ML estimates for known or invented materials (not simulated directly).

Q: What does ML-r²SCAN give for Pd6PtRh2Se4S2 in I4mm?
A: The reflectance (λ = 650 nm) is 56.1 %.